- amorphous Si71B22Cu7 oxide: ML-r2SCAN+rVV10 (remark: a learned potential made the glass) modulus of elasticity in tension 53 GPa
- amorphous W66Y34 oxide: ML-r²SCAN (remark: a learned potential made the glass) static relative permittivity ε_r 12
- Nd2Si2O7 (P21/c), antisite Si on the Nd sublattice, at the defect's most favorable μ limit: ML-r2SCAN with HSE06 band edges (remark: further charges may be stable) formation energy for E_F in the middle of the band gap 2.7 eV
- Na3ZnFe2O9 (Imma): ML-r2SCAN+U formation energy per atom -1.2 eV atom⁻¹
- β-SiB3(010) covered by rhombohedral SbI3(0001): ML-r2SCAN+rVV10 with HSE06 band edges valence band lineup (film measured from the substrate) -0.1 eV
- HfTa2Sn (P2_1/m), V_Sn^{0}, Sn-rich growth conditions: ML-r²SCAN defect formation enthalpy ΔH_f 3.5 eV
- BeGa2Te2 (P-4m2): ML-r2SCAN+rVV10 m_h* 0.28 m_e
- MnFe4PtB2 (I4/mcm): ML-r²SCAN predicted energy gap 0.0 eV
- Y(0001)/monolayer MoS2: ML-r2SCAN+rVV10 rigid work of separation 2.1 J m⁻²
- Ba2HgO2I2 (C2/m): ML-HSEsol ε(0) 10
- Mg3SO6 (C2/m), N_O: ML-r2SCAN with HSE06 band edges (remark: further charges may be stable) (0/1−) level relative to the valence band maximum 2.5 eV
- Zr4C2SbP (P-6m2): ML-PBEsol electron-phonon resistivity at 300 K 26 μΩ-cm
- amorphous Te0.7Hf0.3O2 on GaN: ML-r2SCAN with hybrid band edges (remark: a learned potential made the glass; this method failed a lab check) electron injection barrier 1.1 eV
- InP(110) with a VN overlayer: ML-r²SCAN specific interfacial energy 1.0 J m⁻²
- Tl3Al7S12 (P2_1), Tl_i: ML-r2SCAN with HSE06 band edges (remark: further charges may be stable) (0/1−) level relative to the valence band maximum 2.9 eV
- Sb2OS2 (P-1), H_i: ML-DD-RSH-CAM (remark: further charges may be stable) (1+/0) level relative to the valence band maximum 2.1 eV
- WRu40Si39 (I4/m): ML-r²SCAN K_0 276 GPa
- R-3m NaHF2(01-12) on P21/c TaON(111): ML-r2SCAN+rVV10 with HSE06 band edges valence band lineup (film measured from the substrate) -4.2 eV
- Si(N3)3 (R-3): ML-r2SCAN+rVV10 predicted energy gap 3.3 eV
- LiSi3BO8 (P-4), Si and Li on each other's sites, charge: 0: ML-r²SCAN antisite pair formation energy (nearby sites) 5.2 eV
- Na6CoO4 (P6_3mc), 300 K: ML-r2SCAN+rVV10 lattice thermal conductivity without isotope scattering 2.7 W/m-K
- GeAl4CO6 (F-43m): ML-r²SCAN formation energy per atom -2.5 eV atom⁻¹
- amorphous In92Sn5Ga3 oxide: ML-r2SCAN+rVV10 (remark: a learned potential made the glass) formation energy relative to the pure elements -1.8 eV atom⁻¹
- Ca6Mg2HgSe18 (P2_12_12_1): ML-r2SCAN+U m_e* 0.9 m_e